ML estimates for materials that may not exist.

* BaGeS3 (P21/c): ML-r²SCAN and r²SCAN+rVV10 ε$_∞$ 4.87
* MgZnSb4 (F222): ML-DFT (r2SCAN) optical dielectric constant calculated with r2SCAN 15.5
* RaCu2O3 (Cm): ML-PBEsol+U ε$_∞$ 6.70
* AlCd12GaSb6O30 (P-1): ML-hybrid DFT (HSE06) ε$_∞$ 4.14
* TlSbO3 (P-31c): ML-DFT (r2SCAN) optical dielectric constant calculated with r2SCAN 4.15
* CaTi(PO$_4$)$_2$ (Pmmn, no. 59): ML-hybrid DFT (HSE06) ε$_∞$ 3.10
* K$_7$CuTe$_2$O$_{10}$ (P-1, no. 2): ML-DFT (r2SCAN) optical dielectric constant calculated with r2SCAN 3.02
* In2CrTiF8 (P-1): ML-hybrid DFT (HSE06) ε$_∞$ 3.30
* Tl$_2$SnS$_3$ (P-1, no. 2): ML-hybrid DFT (HSE06) ε$_∞$ 6.78
* CdSiF$_6$ (C2/c, no. 15): ML-DFT (r2SCAN) optical dielectric constant calculated with r2SCAN 2.12
* Cs3Co(CN)6 (P21/c): ML-hybrid DFT (HSE06) ε$_∞$ 2.37
* Tm$_2$(CO$_3$)$_3$ (I2$_1$3, no. 199): ML-DFT (r2SCAN) ε$_∞$ 2.70
* SrGaBiSe4 (P4/nbm): ML-hybrid DFT (HSE06) ε$_∞$ 8.2
* K$_4$ZnV$_5$O$_{15}$Cl (P4, no. 75): ML-hybrid DFT (HSE06) ε$_∞$ 3.18
* K$_8$Sb$_2$Se (P1, no. 1): ML-PBE0 ε$_∞$ 4.85
* Sr$_6$BiSb$_2$As (P2$_1$/c, no. 14): ML-r²SCAN and r²SCAN+rVV10 ε$_∞$ 7.91